Task: estimate the ML-DFT-r2SCAN result for calcium magnesium fluoride (Ca₂Mg₃F₁₀) (C2/m) (absolute temperature 300 K).
Answer: isotopically pure κ_ph 3.04 W/m·K

Task: estimate the ML-DFT-r2SCAN result for Ca₃ZnAl₃ intermetallic (C2/m).
Answer: ΔH_f -0.28 eV per atom

Task: estimate the ML-DFT-HSE06 result for CaZn2TiTaN5 (Cc).
Answer: optical permittivity ε_opt 5.73

Q: What does ML-DFT-PBEsol give for barium scandium hafnium oxide (Ba₃Sc₂HfO₉) (P2₁)?
A: The B_0 is 125 GPa.